Estimates from a network trained on simulations for possibly hypothetical materials (not calculations).

| compound | symmetry | system | functional | remark | result |
|---|---|---|---|---|---|
| amorphous Si56Fe25Ge19 oxide | - | - | ML-r2SCAN with HSE06's shift | a learned potential made the glass; this method failed a lab check | predicted optical band gap (Tauc) 4.94 eV |
| tetragonal Nd2O2Te(103)/tetragonal Dy2O2Te(103) heterojunction | - | - | ML-r2SCAN+rVV10 with HSE06 band edges | 4f levels left out | VBO (Nd2O2Te relative to Dy2O2Te) -0.12 eV |
| Mg2PN3 | Cmc21 | Si on N's site | ML-hybrid DFT (HSE06) | further charges may be stable | transition level ε(1+/0) measured from the VBM 1.46 eV |
| S24AsBr3 | R3m | - | ML-r2SCAN+rVV10 | - | predicted band gap Eg 2.49 eV |
| Hf5Ti2 | C2/m | - | ML-DFT (r2SCAN) | - | plasma frequency 2.90 eV |
| In5CdS8(110) surface | F-43m | - | ML-DFT (r2SCAN) | - | Ead of H using r²SCAN -0.04 eV |
| Ba10Fe5Co3B10Ru2 | P-31m | - | ML-r2SCAN+rVV10 | - | formation energy -0.08 eV/atom |
| Sr2Si5N8 | Pmn21 | (120) surface, from the bulk band edges | ML-hybrid DFT (HSE06) | - | E_vac − E_VBM 5.41 eV |
| SrB2S4 | Cc | - | ML-hybrid DFT (HSE06) | - | high-frequency dielectric constant ε∞ 4.44 |
| GaAs/Al0.4375Ga0.5625As0.9375Sb0.0625 on GaSb(001) | - | - | ML-HSE06 + SOC | this method failed a lab check | CBO (Al0.4375Ga0.5625As0.9375Sb0.0625 relative to GaAs) 0.43 eV |
| Mn5Li4P6O22(010) surface | P-1 | - | ML-r2SCAN+U | - | E_vac − E_VBM 5.72 eV |
| La | R-3m | Cu as a dilute alloying solute | ML-r2SCAN+rVV10 | - | solution energy E_sol (elemental solute reference) 0.51 eV |
| TaNiBa2O6 | Fm-3m | - | ML-r2SCAN+U | - | formation energy -2.77 eV/atom |
| amorphous Si76Ba24 oxide | - | - | ML-r2SCAN with HSE06's shift | a learned potential made the glass; this method failed a lab check | predicted optical band gap (Tauc) 6.32 eV |
| In0.375Ga0.625As/Al0.0625Ga0.9375As0.1875P0.8125 on Al0.1875Ga0.8125P(001) | - | - | ML-HSE06 + SOC | this method failed a lab check | VBO (In0.375Ga0.625As relative to Al0.0625Ga0.9375As0.1875P0.8125) 0.76 eV |
| amorphous SiO2/HfO2 with an oxide layer of 75% Po and 25% P | - | - | ML-DFT (r2SCAN) | a learned potential made the glass; this method failed a lab check; the HfO2 is largely crystalline | threshold-voltage change (ΔVTH) -0.980 V |
| AlFeGa | Ama2 | - | ML-DFT (r2SCAN) | - | plasma frequency 1.87 eV |
| crystalline Hf3TiC4 gate on amorphous SiO2 | - | - | ML-DFT (r2SCAN) | a learned potential made the glass; this method failed a lab check | effective work function of the metal on the dielectric 4.47 eV |
| CdZn4S5 | P3m1 | (11-20) surface | ML-r2SCAN+rVV10 | - | surface energy 0.55 J m-2 |
| HgCaO2 | R-3m | - | ML-r2SCAN, quasi-harmonic to first order | - | direction-averaged linear expansion coefficient αL(300 K) computed with the r2SCAN functional 8.9 ppm/K |
| Sr0.5Pb0.5Hf0.25Ti0.75O3/Ba0.5Ca0.5TiO3 on Ba0.5Ca0.5TiO3(001) | - | - | an ML model of a dielectric-dependent hybrid + SOC | this method failed a lab check | CBO (Ba0.5Ca0.5TiO3 relative to Sr0.5Pb0.5Hf0.25Ti0.75O3) -0.07 eV |
| Nb | R-3m | dilute Be solute | ML-r2SCAN+rVV10 | - | solution energy E_sol (elemental solute reference) 0.14 eV |
| GeSCNF(001) surface | Pnma | from the bulk band edges | ML-hybrid DFT (HSE06) | - | E_vac − E_VBM 6.68 eV |
| ordered Zr0.5Ti0.5Cu2 | P4/mmm | - | ML-DFT (r2SCAN) | - | formation energy -0.11 eV/atom |